Estimates from a network trained on simulations for materials that may not exist (not simulated directly):

At the ML-r²SCAN+rVV10 level, 1L MoTe<sub>2</sub> in contact with CoSi<sub>2</sub>(111) shows an energy per unit area to separate the interface into unrelaxed slabs of 0.42 J/m2.